Wherever a method is named below, the value is a machine-learned estimate of what it would give, not a calculation or measurement. Some random noise has been added.

Question: For the Na interstitial at the interface of SiGe(110) with an overlayer of Ir (remark: an idealized interface), what is the segregation energy (minimum dopant energy over interface sites minus its energy within the semiconductor) in ML-estimated DFT-r2SCAN? Answer: about -1.40 eV.
With exchange and correlation described by ML-estimated DFT-r2SCAN, the segregation energy (final minus initial energy as the dopant leaves the semiconductor interior for the best interface site) for N occupying one Ge site at the interface that Ge(111) forms with Na (remark: an idealized interface) is about -1.7 eV.
The ML-estimated DFT-HSE06 result for the complex binding energy (neutral pair from neutral constituents, > 0 is attractive) of the Zr_Si–Au_i complex in Si-I is 2.4 eV.
We report the ML-estimated r2SCAN+rVV10 relaxed separation energy per unit area for In(101) on molybdenum disilicide-structured WSi2(001) with 8.5e14 S atoms per square centimetre trapped beneath the film (remark: this method has passed no lab check, and failed one on pairs that react) as 1.08 J m-2.
For the Sn(100)/lithium niobate-structured LiNbO3(11-20) junction incorporating C impurities at 4.9e14 cm⁻² (remark: not checked against measurements), we find the ML-estimated DFT-r2SCAN relaxed separation energy per unit area to be about 0.12 J m-2.
ML-estimated DFT-r2SCAN predicts the segregation energy for Ge occupying one Si site at the boundary between Si(001) and a film of Pt2Ge (Fe2P type) (remark: an idealized interface) to be about -0.18 eV.
Our ML-estimated DFT-HSE06 estimate of the complex binding energy (neutral defects, > 0 is attractive) for Coᵢ–Mg_Ge in zinc blende SiGe (F-43m, ordered mixed crystal) is about 2.0 eV.
The value we adopt for the ML-estimated r2SCAN+rVV10 work of separation (relaxed, with the impurity staying on whichever surface gives the lower energy) of the Re(0001)/wurtzite-structured ZnO(10-10) interface with 9.0e14 atoms/cm² of H (remark: this method failed a lab check: a work of adhesion's change between two substrates) is 0.9 J m-2.
The ML-estimated DFT-r2SCAN result for the solute segregation energy (energy with the dopant at its preferred interface site less that with it in the semiconductor) of YSn3 on SiGe(001) with one P atom in place of a host Si atom at the interface (remark: an idealized interface) is about -1.0 eV.
For Ru(0001) in contact with andalusite-structured Al2SiO5(001) across an interface containing a sheet density of 4.9e14 N atoms per cm² (remark: this method failed a lab check: a work of adhesion's change between two substrates), we find the ML-estimated r2SCAN+rVV10 relaxed separation work to be 1.08 J m-2.
We consider one Li atom in an interstitial position at an interface site in the Zn/Si(001) stack (remark: an idealized interface), for which the ML-estimated DFT-r2SCAN best-site segregation energy (interface minus semiconductor interior) is -1.4 eV.
The table lists the ML-estimated r2SCAN+rVV10 work of adhesion (energy per area to part the interface into relaxed surfaces, leaving the impurity where the energy is lower) for a layer of Al(111) on a substrate of CrB-structured TaB(101) with a sheet density of 9.3e14 O atoms per cm² sandwiched between them (remark: this method has passed no lab check, and failed one on pairs that react) as 1.4 J m-2.
Q: What is the ML-estimated DFT-HSE06 E_bind (energy cost of separating the pair) for neutral pair from neutral constituents for Cd on In's site next to interstitial Cl in bixbyite In2O3 (Ia-3)? A: 1.7 eV.
The ML-estimated DFT-HSE06 incremental interstitial binding energy for diamond cubic elemental silicon (Fd-3m, cubic) containing the Pd interstitial attached to the vacancy-dopant cluster P2V (remark: all defects neutral) is 3.6 eV.
With the ML-estimated DFT-HSE06 functional, the binding energy of the complex for neutral defects (positive = bound) for Sb substituting for Se complexed with Br substituting for Se in 2H-Se<sub>2</sub>W works out to 1.04 eV.
In this work, the impurity-modified work of separation for a layer of Co(0001) on a substrate of In2O3(11-20) (corundum type) with 4.4 atoms of O per square nanometre sandwiched between them (remark: not checked against measurements) at the ML-estimated DFT-r2SCAN level is 1.3 J m-2.
